Estimates, from a fitted model

# ML-estimated melting point [K]; ML-estimated volume per atom [Å³]; ML-estimated Young's modulus [GPa]; ML-estimated Debye temperature θ_D [K]
Rb3Hg2Cl7 = 620, 31, 16.7, 133
YC10 = 2200, 9.4, 286, 699
Ga2PdS4 = 1300, 21, 55, 260
lead disulfide (PbS2) = 1000, 24, 63, 206
KCs2GaF6 = 1100, 18.6, 42.4, 246
In8W3 = 1300, 21, 135, 245
Rb2GeCl6 (Fm-3m) = 740, 27, 16.9, 166
LaYTiO5 = 2200, 14.0, 172, 466
Mg3Zr = 1200, 22, 82, 385
Hg2IrBr7 = 580, 30, 20.0, 110
FeHBr4 = 430, 27, 16.6, 135
Hf3Ag9BiTe12 = 1000, 29, 32.3, 136
Ba2As0.55Sb1.45S5 = 1100, 28, 42.2, 211
sulfur(IV) chloride (SCl4) = 250, 28, 10.9, 151
Bi6Al4Te15 = 930, 32, 42.2, 162
S5Ga3 = 1400, 21, 64, 309
Sn2SbO2I3 = 730, 29, 29.2, 147
Ca3H3RhF6 = 1100, 12.3, 78, 404
TlBr(CN)4 = 410, 19.4, 12.7, 145
Ge8Rh3 = 1200, 16.6, 166, 363
Eu2Al = 1000, 33, 40.6, 177
Cs3SmI6 (Fm-3m, cubic) = 970, 52, 12.6, 94.2
IAl12 = 960, 19.2, 88, 391
K3La2H9 = 990, 17.0, 40.5, 310